Surrogate-model predictions for possibly hypothetical materials (not simulated directly).

| Crystal | Method | Remark | Electron barrier from the first layer into the second [eV] |
|---|---|---|---|
| InAlAs (In content 87.5%)/InGaSb (In content 25%) heterostructure (substrate: InP(001)) | ML-HSE06 + SOC | this method failed a lab check | 0.71 |